Estimated by a model fitted to DFT

| formula | space group | case | theory | remark | result |
|---|---|---|---|---|---|
| zinc-blende InP | No. 216 | Li-vacancy pair (Liᵢ–V_In) | ML-estimated hybrid DFT (HSE06) | - | complex binding energy ((V_In-Liᵢ)²⁻ formed from V_In³⁻ + Liᵢ⁺, energy released on pairing) 1.69 eV |
| HfO₂ | No. 29 | Fe interstitial migration, polar orthorhombic, neutral charge state | ML-estimated DFT (r2SCAN) | - | migration barrier 1.43 eV |
| 4H-SiC | - | Sn-Be pair (Sn_Si–Be_Si) | surrogate hybrid DFT (HSE06) | shallow levels aren't counted | (−/0) thermodynamic transition level above the valence band edge 0.44 eV |
| TiO₂ | No. 141 | Sn interstitial migration, anatase, 2+ charge state | ML-DFT (r2SCAN) | - | migration barrier 1.21 eV |
| ZrN | Fm-3m | As migration by the vacancy mechanism, rock-salt, on Zr's site, paired with a vacancy of Zr | ML-estimated DFT (r2SCAN) | - | migration barrier 2.85 eV |
| 2H-WS₂ | No. 194 | O-Hf pair (O_S–Hf_W) | surrogate hybrid DFT (HSE06) | - | complex binding energy (neutral defects, energy released on pairing) 0.6 eV |
| zinc-blende AlAs | No. 216 | Re-Mo pair (Re_Al–Mo_Al) | ML-estimated hybrid DFT (HSE06) | shallow levels aren't counted | (+/2+) thermodynamic transition level above the valence band edge 0.6 eV |
| α-quartz SiO₂ | - | Cu-Cu pair (Cuᵢ–Cu_Si) | estimated hybrid DFT (HSE06) | - | complex binding energy ((Cu_Si-Cuᵢ)⁰ formed from Cu_Si⁻ + Cuᵢ⁺, energy released on pairing) 3 eV |
| tetragonal SrTiO3 | I4/mcm | Hf on Sr's site next to interstitial Na | surrogate hybrid DFT (HSE06) | - | complex binding energy (neutral defects, energy released on pairing) 0.11 eV |
| GaN | No. 186 | B interstitial migration, wurtzite, 1- charge state | ML-predicted hybrid DFT (HSE06) | - | migration barrier 1.83 eV |
| 2H-MoS₂ | No. 194 | vacancy-Nb pair (V_Mo–Nb_Mo) | surrogate hybrid DFT (HSE06) | shallow levels aren't counted | (2−/−) thermodynamic transition level above the valence band edge 0.65 eV |
| zinc-blende GaAs | F-43m | interstitial H next to interstitial Mn | surrogate hybrid DFT (HSE06) | - | complex binding energy (n-type limit, EF = Ec, energy released on pairing) 0.88 eV |
| diamond cubic Si | - | Se-Pd pair (Se_Si–Pd_Si) | ML-estimated hybrid DFT (HSE06) | - | complex binding energy ((Pd_Si-Se_Si)⁺ formed from Pd_Si⁰ + Se_Si⁺, energy released on pairing) 1.34 eV |
| B4 ZnO | - | S-As pair (S_O–As_Zn) | surrogate hybrid DFT (HSE06) | shallow levels aren't counted | (2+/3+) thermodynamic transition level below the conduction band edge 1.42 eV |
| h-BN | P63/mmc | Ga on B's site next to Zr on B's site | surrogate hybrid DFT (HSE06) | - | complex binding energy (neutral defects, energy released on pairing) 0.52 eV |
| InGaZnO₄ | No. 10 | Te-Al pair (Te_O–Al_Ga), alloy in an ordered configuration | ML-predicted hybrid DFT (HSE06) | - | complex binding energy ((Al_Ga-Te_O)²⁺ formed from Al_Ga⁰ + Te_O²⁺, energy released on pairing) 0.21 eV |
| wurtzite AlN | No. 186 | H-In pair (Hᵢ–In_Al) | ML-hybrid DFT (HSE06) | - | complex binding energy ((In_Al-Hᵢ)⁺ formed from In_Al⁰ + Hᵢ⁺, energy released on pairing) 0.16 eV |
| β-Si₃N₄ | - | vacancy-Hf pair (V_Si–Hf_Si) | estimated hybrid DFT (HSE06) | - | complex binding energy ((Hf_Si-V_Si)⁺ formed from Hf_Si⁰ + V_Si⁰ + h⁺, energy released on pairing) 1.46 eV |
| cubic diamond (C) | - | O-In pair (O_C–In_C) | ML-hybrid DFT (HSE06) | - | complex binding energy (neutral defects, energy released on pairing) 5.68 eV |
| zinc-blende GaP | - | Fe-Mn pair (Feᵢ–Mn_Ga) | ML-predicted hybrid DFT (HSE06) | shallow levels aren't counted | (−/0) thermodynamic transition level above the valence band edge 1.69 eV |
| rhombohedral perovskite LaAlO₃ | - | Na-Ge pair (Na_La–Ge_Al) | ML-predicted hybrid DFT (HSE06) | - | complex binding energy (EF = Ev + Eg/2, energy released on pairing) 0.36 eV |
| CoSi₂ | No. 225 | vacancy-mediated Ni diffusion on the Co sublattice, fluorite-type | ML-predicted DFT (r2SCAN) | - | migration barrier 2.6 eV |
| HfZrO4 | Pc | Na on Zr's site next to Sb on Zr's site, an ordered alloy | ML-estimated hybrid DFT (HSE06) | shallow levels aren't counted | (0/+) thermodynamic transition level above the valence band edge 0.79 eV |
| ZnSe | F-43m | Pd migration by the interstitial mechanism, zinc-blende, charge +1 | ML-predicted DFT (r2SCAN) | - | migration barrier 0.23 eV |